Surrogate-model predictions

zinc-blende CdTe, N on the Te site paired with a Te vacancy with charge +3 by ML-predicted r2SCAN -> migration enthalpy 1.22 eV
α-quartz SiO2 (space group P3221), interstitial Li next to interstitial Na by ML-predicted HSE06 (remark: shallow levels aren't counted) -> thermodynamic charge transition level (+2/0) from the valence band 5.12 eV
C (space group Fd-3m), H_i-Mn_i pair by surrogate HSE06 (remark: shallow levels aren't counted) -> ε(+1/0) referenced to the valence band edge 3.32 eV
zinc-blende GaP, Be_Ga-F_P pair by ML-HSE06 (remark: shallow levels aren't counted) -> transition level for 0/-1 relative to the VBM 1.46 eV
zinc-blende SiGe, one Fe atom in an interstitial position as a nearest neighbour of B at a site normally held by Si, an ordered alloy by ML-HSE06 -> binding energy (positive if they attract) (B_Si(-1) + Fe_i(+1) → B_Si–Fe_i(0)) 0.53 eV
CaF2, La on interstitial sites in charge state +3, fluorite-type by ML-r2SCAN -> migration barrier 2.24 eV
ZnO, As interstitial [+1], wurtzite by ML-estimated r2SCAN -> migration energy 0.86 eV
MgO, interstitially diffusing As in the +5 charge state, rock-salt by estimated r2SCAN -> kinetic barrier to long-range diffusion 3.04 eV
cubic InP (space group F-43m), complex of F replacing a P atom and P substituting for In by ML-predicted HSE06 -> complex binding energy for total charge 0 1.83 eV
h-BN (space group P63/mmc), S in place of one N atom paired with a Li_i interstitial by ML-predicted HSE06 -> energy lowering upon pairing, S_N(0) + Li_i(+1) → S_N–Li_i(+1) 0.5 eV
AlN, interstitial As, q = +1, wurtzite by surrogate r2SCAN -> migration barrier 1.13 eV
cubic Sc2O3 (space group Ia-3), In at a Sc site beside Cl in place of one O atom by ML-HSE06 -> fixed-charge binding energy (q = +3) 0.18 eV
In2O3 (space group Ia-3), migration of interstitial phosphorus, bixbyite, charge +3 by surrogate r2SCAN -> migration barrier 1.62 eV
zinc-blende ZnS, Ag occupying one Zn site paired with substitutional Na on the Zn site at nearest-neighbour distance by surrogate HSE06 (remark: shallow levels aren't counted) -> -1/-2 charge-state transition energy above the VBM 1.17 eV
Hf0.5Zr0.5O2 in hafnia's polar orthorhombic form, with Hf and Zr in alternate (001) planes, nearest-neighbour pair of Sc on the Zr sublattice and B substituting for Zr by ML-HSE06 -> pair binding energy (B_Zr(-1) + Sc_Zr(-1) → B_Zr–Sc_Zr(-2)) 0.01 eV
anatase TiO2, Nb_Ti-S_O complex by ML-predicted HSE06 -> binding energy (Fermi level at mid-gap) -0.42 eV